Estimated by a model fitted to DFT

surrogate r2SCAN+rVV10 predicts that R-3m RbHoO2(10-14) grown on Pca21 HfO2(110) has an interfacial work of separation of 1.7 J/m2.
surrogate r2SCAN+rVV10 gives R-3 CaSnO3(01-12) on Fm-3m CaF2(110) an interfacial work of separation of 1.1 J/m2.
surrogate r2SCAN+rVV10 predicts that Pm-3m ScRh3(100) on I41md TaP(103) has an interfacial work of separation of 4.4 J/m2.
surrogate r2SCAN+rVV10 predicts that R-3m MoB2(10-14) on Fd-3m PrPt2(100) has an interfacial work of separation of 3 J/m2.
surrogate r2SCAN+rVV10 predicts that I4/mcm Nb5Si3(100) grown on Pa-3 MgTe2(100) (remark: this method failed a lab check: work of separation) has an interfacial work of separation of 2 J/m2.
surrogate r2SCAN+rVV10 gives Pmn21 Ag3AsS4(010) grown on Pnnm Bi2O2S(110) an interfacial work of separation of 0.4 J/m2.
surrogate r2SCAN+rVV10 gives P213 PdGa(110) grown on Fddd SrN6(011) (remark: this method failed a lab check: work of separation) an interfacial work of separation of 0.4 J/m2.
surrogate r2SCAN+rVV10 gives Pm-3m AuZn(110) grown on Pm-3m LaAlO3(110) (remark: this method failed a lab check: work of separation) an interfacial work of separation of 1.2 J/m2.
surrogate r2SCAN+rVV10 gives Pm-3m ThTe(110) grown on I4/mmm Pt2Si(100) an interfacial work of separation of 2.5 J/m2.
surrogate r2SCAN+rVV10 predicts that P21/m MoTe2(001) grown on Im-3m Nb(110) has an interfacial work of separation of 1.8 J/m2.
surrogate r2SCAN+rVV10 predicts that P-3m1 Sm2O2Se(01-11) grown on F-43m ZnS(100) has an interfacial work of separation of 0.7 J/m2.
surrogate r2SCAN+rVV10 gives P-3m1 MgCl2(0001) grown on Fm-3m PrN(100) an interfacial work of separation of 0.2 J/m2.
surrogate r2SCAN+rVV10 gives Cr(110) in contact with ZnF2(100) (rutile type) (remark: this method has passed no lab check, and failed one on pairs that react) an interfacial work of separation of 2.1 J/m2.
surrogate r2SCAN+rVV10 predicts that Bi(0001) in contact with Ta3N5(011) (pseudobrookite type) (remark: this method failed its lab check) has an interfacial work of separation of 0.6 J/m2.
surrogate r2SCAN+rVV10 gives P4/mcc NbTe4(100) grown on P41212 Ti5Si4(101) an interfacial work of separation of 1.8 J/m2.
surrogate r2SCAN+rVV10 predicts that Pb(001) in contact with Ti2N(110) (anti-rutile type) (remark: this method has passed no lab check, and failed one on pairs that react) has an interfacial work of separation of 2.1 J/m2.
surrogate r2SCAN+rVV10 gives Pm-3m CuAu3(110) grown on C2/m Al2O3(100) (remark: this method failed a lab check: work of separation) an interfacial work of separation of 0.7 J/m2.
surrogate r2SCAN+rVV10 gives Fm-3m NbN(100) grown on P6/mmm VB2(10-12) an interfacial work of separation of 4.4 J/m2.
surrogate r2SCAN+rVV10 predicts that Pm-3m LaMg(100) grown on Amm2 BaTiO3(010) (remark: this method failed a lab check: work of separation) has an interfacial work of separation of 1.8 J/m2.
surrogate r2SCAN+rVV10 predicts that F-43m GaAs(111)B grown on R-3m Ba2PCl(0001) has an interfacial work of separation of 0.4 J/m2.
surrogate r2SCAN+rVV10 predicts that P-3m1 ZrTe2(0001) grown on I-42d CuInSe2(101) (remark: this method failed a lab check: work of separation) has an interfacial work of separation of 0.2 J/m2.
surrogate r2SCAN+rVV10 predicts that CoAl(110) in contact with MoSi2(101) (molybdenum disilicide type) (remark: this method has passed no lab check, and failed one on pairs that react) has an interfacial work of separation of 4.2 J/m2.
surrogate r2SCAN+rVV10 gives Pbcn FeAl3Si2(100) grown on P3121 Te(10-10) (remark: this method failed a lab check: work of separation) an interfacial work of separation of 0.8 J/m2.
surrogate r2SCAN+rVV10 predicts that Cd(0001) on C-ended Ti3AlC(001) (antiperovskite structure) (remark: this method has passed no lab check, and failed one on pairs that react) has an interfacial work of separation of 1.7 J/m2.
surrogate r2SCAN+rVV10 predicts that P63/mmc Cr2AlC(0001) grown on Fm-3m Pb(111) has an interfacial work of separation of 2.8 J/m2.
surrogate r2SCAN+rVV10 gives R-3c NaNO3(10-11) grown on Pnna BiNbO4(010) an interfacial work of separation of 0.4 J/m2.
surrogate r2SCAN+rVV10 predicts that P-6m2 ZrTe(10-10) grown on Fd-3m TiW(111) [bcc (111)] has an interfacial work of separation of 1.9 J/m2.
surrogate r2SCAN+rVV10 gives Cmcm ScSi(111) grown on Pm-3m HfRu(100) an interfacial work of separation of 4.3 J/m2.
surrogate r2SCAN+rVV10 predicts that Fm-3m K2SiF6(111) grown on P-3m1 MgBr2(0001) has an interfacial work of separation of 0.2 J/m2.
surrogate r2SCAN+rVV10 predicts that Fm-3m PbS(100) grown on P6/mmm Li3N(10-10) has an interfacial work of separation of 0.9 J/m2.
surrogate r2SCAN+rVV10 predicts that Cmc21 Si2N2O(100) grown on R-3m KLaTe2(0001) has an interfacial work of separation of 0.7 J/m2.
surrogate r2SCAN+rVV10 gives I-42d CuBSe2(101) grown on R-3c AlF3(0001) an interfacial work of separation of 0.5 J/m2.